Machine-learning estimates, not calculations

formula & space group & case & functional & result \\
\hline
hexagonal GeO2 & - & complex of Na at a Ge site and Y on the Ge site & ML-estimated HSE06 & energy released by the reaction Na_Ge(0) + Y_Ge(0) → Na_Ge–Y_Ge(0) 2.58 eV \\
quartz (SiO2) & P3221 & Zn on Si's site next to a vacancy of O & estimated HSE06 & binding energy (positive if they attract) (Fermi level at mid-gap) 2.29 eV \\
polar orthorhombic HfO2 & - & F_O-La_Hf complex & ML-predicted HSE06 & pair binding energy (F_O(-1) + La_Hf(-1) → F_O–La_Hf(-2)) 0.48 eV \\
cubic Y2O3 & Ia-3 & Lu at a site normally held by Y immediately neighbouring the Zr_Y substitutional defect & estimated HSE06 & energy lowering upon pairing, Lu_Y(0) + Zr_Y(-1) → Lu_Y–Zr_Y(-1) 0.09 eV \\
tetragonal SrTiO3 & I4/mcm & substitutional Sb on the Sr site as a nearest neighbour of a single Ta atom replacing Ti & surrogate HSE06 & binding energy (attraction positive) for Sb_Sr(+3) + Ta_Ti(+1) → Sb_Sr–Ta_Ti(+4) -0.03 eV \\
germanium & - & complex of a gallium atom occupying a germanium site and an oxygen atom at an interstitial site & surrogate HSE06 & binding energy (positive if they attract) (between neutral defects) 0.12 eV \\
corundum (Al2O3) & - & single Ge atom replacing Al and one Cu atom in an interstitial position side by side & ML-predicted HSE06 & binding energy when E_F lies at the conduction band's bottom 0.92 eV \\
wurtzite ZnO & - & Ag at a site normally held by Zn as a nearest neighbour of the C interstitial & estimated HSE06 & defect-pair binding energy for Ag_Zn(-1) + C_i(+1) → Ag_Zn–C_i(0) 1.19 eV \\
SiGe, ordered as zinc blende (the real alloy is random) & - & Hf on the Si sublattice and one Be atom in place of a host Ge atom on neighbouring sites & ML-estimated HSE06 & defect-pair binding energy for Be_Ge(-2) + Hf_Si(0) + h⁺ → Be_Ge–Hf_Si(-1) 0.45 eV \\
3C-SiC & - & nearest-neighbor pair of a Cr atom at an interstitial site and an O_C substitution & estimated HSE06 & binding energy when E_F lies at mid-gap 0.15 eV \\
rhombohedral LaAlO3 & - & Al on La's site next to Be on La's site & ML-predicted HSE06 & binding energy (positive if they attract) (Fermi level at the conduction band's bottom) 0.26 eV \\
zinc-blende GaAs & - & complex of F on the As sublattice and an interstitial H atom at nearest-neighbour separation & ML-estimated HSE06 & binding energy (positive if they attract) (Fermi level at mid-gap) 1.8 eV \\
bixbyite In2O3 & Ia-3 & Be on In's site next to Ti on In's site & ML-predicted HSE06 & fixed-charge binding energy (q = +2) -0.02 eV \\
HfSiO4 & I41/amd & B_Si substitutional defect paired with a single Cd atom replacing Si at nearest-neighbour distance & surrogate HSE06 & binding energy at E_F = the conduction band's bottom -0.4 eV \\
α-GaN & - & Ag-on-Ga substitution and As substituting for Ga side by side & ML-predicted HSE06 & binding energy of the neutral pair 4.55 eV \\
HfZrO4 & Pc & Cd on Hf's site next to Ge on Zr's site, an ordered alloy & estimated HSE06 & binding energy associated with Cd_Hf(-2) + Ge_Zr(0) → Cd_Hf–Ge_Zr(-2) 0.32 eV \\
2H-MoS2 & P63/mmc & Si on Mo's site next to Si on Mo's site & ML-estimated HSE06 & association energy for Si_Mo(-1) + Si_Mo(0) → Si_Mo–Si_Mo(-1) 0.5 eV \\
2H-WS2 & - & La atom occupying a W site next to the W vacancy & estimated HSE06 & binding energy for La_W(0) + v_W(0) → La_W–v_W(0) 2.59 eV \\
anatase TiO2 & I41/amd & first-neighbour pair formed by K at an interstitial site and Ga at a site normally held by Ti & ML-predicted HSE06 & neutral-state association energy 3.23 eV \\
β-Ga2O3 & - & Si_Ga-Si_Ga complex & surrogate HSE06 & binding energy in the neutral charge state -0.3 eV \\
β-Si3N4 & - & As on the N site paired with substitutional Ge on the Si sublattice & ML-HSE06 & charge-neutral pair binding energy 0.27 eV \\
cubic Sc2O3 & - & nearest-neighbour configuration of N occupying one O site and interstitial Mn & estimated HSE06 & binding energy with pair and constituents neutral 2.63 eV \\
zinc-blende InP & - & interstitial O atom in the first coordination shell of the Cl-on-P substitution & surrogate HSE06 & fixed-charge binding energy for Cl_P(+2) + O_i(0) → Cl_P–O_i(+2) 0.23 eV \\
h-BN & P63/mmc & S occupying one N site paired with substitutional Re on the B site at nearest-neighbour distance & surrogate HSE06 & pair binding energy at total charge -1 3.18 eV \\
cubic GaP & - & Y_Ga-C_i complex & ML-predicted HSE06 & binding energy (attraction positive) for Y_Ga(0) + C_i(+2) → Y_Ga–C_i(+2) 0.48 eV \\
monoclinic ZrO2 & - & chlorine on the oxygen site paired with niobium substituting for zirconium & estimated HSE06 & fixed-charge binding energy for Cl_O(-1) + Nb_Zr(-1) → Cl_O–Nb_Zr(-2) 0.53 eV \\
diamond cubic Si & Fd-3m & As on Si's site next to Ge on Si's site & ML-predicted HSE06 & complex binding energy, As_Si(+1) + Ge_Si(0) → As_Si–Ge_Si(+1) -0.01 eV \\
cubic diamond (C) & - & Au_C substitutional defect next to the Al-on-C substitution & surrogate HSE06 & E_B (neutral) 4.2 eV \\
CuAu-type InGaAs2 & - & nearest-neighbor pair of potassium substituting for indium and copper substituting for gallium, an ordered alloy & estimated HSE06 & binding energy (positive if they attract) (Cu_Ga(0) + K_In(0) → Cu_Ga–K_In(0)) 0.49 eV \\
rutile SnO2 & - & Sb on Sn's site next to interstitial Li & ML-HSE06 & binding energy for E_F pinned at mid-gap -0.37 eV \\
hexagonal La2O3 & - & Ni_La substitutional defect immediately neighbouring substitutional C on the O site & ML-estimated HSE06 & binding energy (attraction positive) for C_O(+6) + Ni_La(-1) → C_O–Ni_La(+5) 2.37 eV \\
wurtzite AlN & - & single O atom replacing N in the first coordination shell of a single O atom replacing N & surrogate HSE06 & binding energy (positive if they attract) (O_N(-1) + O_N(-1) → O_N–O_N(-2)) 0.33 eV \\